Machine-learning estimates, not calculations

P63/mmc AuSn(10-10)/P42/mnm RuO2(101) interface / ML-r2SCAN+rVV10 / work of separation (WoS) 1.34 J m-2
P63/mmc BaAgP(0001) on R-3c Fe2O3(0001) / ML-r2SCAN+rVV10 / work of separation (WoS) 1.67 J m-2
P-3m1 ZrTe2(0001)/Cmce CoGe2(111) interface / ML-r2SCAN+rVV10 / work of separation (WoS) 0.52 J m-2
Pm-3m YPt3(110) on Pm-3m LaMg(110) / ML-r2SCAN+rVV10 / work of separation (WoS) 4.68 J m-2
Pmmn TaNi3(100)/P21/m MoTe2(001) interface / ML-r2SCAN+rVV10 / work of separation (WoS) 1.63 J m-2
P63/mmc K3Sb(0001)/Pmmm KAuO2(001) interface / ML-r2SCAN+rVV10 / work of separation (WoS) 0.61 J m-2
Pm-3m Ca3SnO(100)/P21/c La2SiO5(10-1) interface / ML-r2SCAN+rVV10 / work of separation (WoS) 0.83 J m-2
Pnnm OsSb2(110) on P4/nmm BaHCl(001) / ML-r2SCAN+rVV10 / work of separation (WoS) 0.33 J m-2